ML estimates for known or invented materials

1. GdScMg$_{4}$ (No. 216): ML-r²SCAN size of the spin polarisation at Fermi level 4.0 %
2. Se$_{6}$Sb$_{3}$P (No. 164): ML-r²SCAN+rVV10 volume 26.1 Å³/atom
3. RuCrP (Pnma), (001) surface: ML-r²SCAN tensile surface stress averaged over directions 0.88 N/m
4. Y$_{2}$RuAg$_{3}$ (No. 123): ML-r²SCAN states at Fermi level 0.397 per eV per atom
5. SnSbO3F (P-1): ML-r²SCAN+U and HSE06 strongest infrared line's intensity 877 km/mol
6. SrScF$_{5}$ (No. 19): ML-r²SCAN distance to the next conduction band 0.00 eV
7. Li$_{3}$VS$_{4}$ (No. 215), S$_{\mathrm{i}}$ center, at the allowed chemical potentials that minimize its formation energy: ML-r²SCAN with HSE06 band edges (remark: further charges may be stable) formation energy with Fermi level at valence band top (charge 0) 1.03 eV
8. La5GeSe8 (I-4): ML-r²SCAN+rVV10 Debye temperature of the mean phonon frequency 220 K
9. Zr9Sc4Al3Ga9Sn3 (Amm2): ML-r²SCAN interband ε2 (2 eV) 20.8
10. Ti$_{2}$PtPdAl$_{2}$ (No. 187): ML-r²SCAN reflectance (633 nm) 58.7 %
11. Fe$_{2}$Au$_{3}$Zn$_{4}$ (No. 12): ML-r²SCAN hydrostatic bulk modulus 133 GPa
12. Y$_{3}$N$_{2}$Br (No. 194): ML-r²SCAN reflectance (450 nm) 16.7 %
13. CuGeSiO5 (P21/m): ML-r²SCAN+U volume 12.0 Å³/atom
14. Ag$_{15}$Nb$_{2}$Sb$_{3}$Te$_{20}$ (No. 111): ML-r²SCAN+rVV10 longitudinal sound speed 2.53 km/s
15. Ca$_{4}$O$_{3}$ (No. 147): ML-r²SCAN+rVV10 cohesive energy 5.23 eV/atom
16. La$_{2}$ScInSe$_{6}$ (No. 14): ML-r²SCAN shifted to the HSE06 gap predicted onset above band gap 0.297 eV
17. Ca$_{4}$ZrTi$_{3}$Si$_{4}$O$_{20}$ (No. 2), Ge$_{\mathrm{Ca}}$ center: ML-r²SCAN, against HSE06's band edges defect's deepest level, from the nearer band edge 1.72 eV
18. K$_{3}$Sc(PO$_{4}$)$_{2}$ (No. 147): ML-r²SCAN highest phonon frequency 1188 cm-1
19. ThMn$_{2}$Si$_{2}$ (No. 139): ML-r²SCAN+rVV10 largest atomic moment 3.18 μB
20. Cr$_{2}$Co$_{3}$ (No. 8): ML-r²SCAN colour CIELAB (L*) 82.6
21. Rb9Na3CdBe5F24 (R3): ML-r²SCAN+rVV10 volume 14.9 Å³/atom
22. C$_{24}$H$_{30}$P$_{8}$O$_{6}$S$_{2}$ (No. 2): ML-r²SCAN+SOC valence spin splitting coefficient α 0.0000 eV Å
23. Mg$_{6}$Ta$_{2}$O$_{11}$ (No. 1): ML-r²SCAN formation energy with spin-orbit coupling -3.04 eV/atom
24. Zr$_{2}$Pd$_{2}$Ga$_{3}$ (No. 12): ML-r²SCAN interband ε2 (3 eV) 13.3